Estimated by a model fitted to DFT

According to ML-r²SCAN+rVV10, C2/c YNbO4(22-1) on Fm-3m CaF2(111) has a work of separation (WoS) of 1.18 J m⁻².

At the ML-r²SCAN+rVV10 level, a ZnSb₂O₆(100)/BeS(100) stack shows a work of separation (WoS) of 2.16 J m⁻².

According to ML-r²SCAN+rVV10, Pm-3m NdCd(110) on P42/mnm SnO2(100) (remark: this method failed a lab check: work of separation) has a work of separation (WoS) of 3.53 J m⁻².

At the ML-r²SCAN+rVV10 level, Pnma Pt2Ge3(100) on 6H SiC(0001)B (remark: this method failed a lab check: work of separation) shows a work of separation (WoS) of 3.28 J m⁻².

According to ML-r²SCAN+rVV10, a CoSn₂(100)/Cu₂ZnGeSe₄(101) stack (remark: this method failed a lab check: work of separation) has a work of separation (WoS) of 1.05 J m⁻².

At the ML-r²SCAN+rVV10 level, a Ba₄Sb₂O(101)/CdAs₂(100) stack shows a work of separation (WoS) of 1.03 J m⁻².

At the ML-r²SCAN+rVV10 level, an YGe(001)/LaFeO₃(100) stack (remark: this method failed a lab check: work of separation) shows a work of separation (WoS) of 1.71 J m⁻².

At the ML-r²SCAN+rVV10 level, a Th₂N₂Te(102)/ThCu₂P₂(10-11) stack shows a work of separation (WoS) of 0.96 J m⁻².

At the ML-r²SCAN+rVV10 level, a CuAu₃(111)/Ta₂Ni(211) stack shows a work of separation (WoS) of 4.11 J m⁻².

At the ML-r²SCAN+rVV10 level, a Ti(10-10)/Mo₂B(001) stack shows a work of separation (WoS) of 5.17 J m⁻².

At the ML-r²SCAN+rVV10 level, a Fe(110)/RbI(110) stack (remark: this method failed a lab check: work of separation) shows a work of separation (WoS) of 0.49 J m⁻².

According to ML-r²SCAN+rVV10, a RbHoSe₂(10-11)/NaH(100) stack has a work of separation (WoS) of 0.23 J m⁻².

According to ML-r²SCAN+rVV10, a Co₂MnGa(111)/Sb₂Te₂Se(0001) stack (remark: this method failed a lab check: work of separation) has a work of separation (WoS) of 1.78 J m⁻².

According to ML-r²SCAN+rVV10, Im-3m Nb(110) on P3121 BiPO4(10-10) (remark: this method failed a lab check: work of separation) has a work of separation (WoS) of 2.15 J m⁻².

According to ML-r²SCAN+rVV10, an AlTi₄N₃(0001)/Ba₂NF(0001) stack (remark: this method failed a lab check: work of separation) has a work of separation (WoS) of 1.46 J m⁻².

According to ML-r²SCAN+rVV10, a V₃B₂(110)/KMgF₃(100) stack (remark: this method failed a lab check: work of separation) has a work of separation (WoS) of 0.99 J m⁻².